At the ML-r²SCAN+rVV10 with HSE06 band edges level, α-In2Se3 monolayer (octahedral In down) on an As(01-12) electrode (remark: this method failed a lab check) shows an n-type barrier height of -0.33 eV. At the ML-r²SCAN+rVV10 level, the (101) surface of Cs2HgSiTe4 (I-42m) shows a γ_surf of 0.29 J m-2. At the ML-r²SCAN+rVV10 level, the cesium mercury bromide Cs2HgBr4 (C2/m, no. 12) shows an effective hole mass of 1.88 m₀. According to ML-r²SCAN with HSE06's shift, amorphous HfO2–La2O3–Nb2O5 (70.1 mol% HfO2, 14.9 mol% La2O3, 14.9 mol% Nb2O5) (remark: a learned potential made the glass; this method failed a lab check) has an estimated E_Tauc of 4.56 eV.